# ML estimates for materials that may not exist (not calculations)

According to ML-r²SCAN with HSE06 band edges, Be deposited on H-terminated diamond(110) (remark: this method failed a lab check) has an electron barrier of 4.9 eV.